{"formula": "AuIn2 (111) contact to 1L-WSi2N4", "xc": "ML-r2SCAN+rVV10", "energy per unit area to separate the interface into unrelaxed slabs [J/m^2]": 0.30}
{"formula": "cobalt (0001) on a scheelite-type calcium molybdate (001) substrate", "xc": "ML-r2SCAN+rVV10 with HSE06 band edges", "electron injection barrier [eV]": 0.72}
{"formula": "BeGeAs2", "sg": "Pna2_1, no. 33", "xc": "ML-r2SCAN, quasi-harmonic to first order", "r2SCAN-calculated average linear thermal expansivity at room temperature [×10⁻⁶ K⁻¹]": 6.5}
{"formula": "TiSi (titanium monosilicide)", "sg": "Cmcm, no. 63", "case": "(001) facet", "xc": "ML-DFT-r2SCAN", "work function Φ [eV]": 3.97}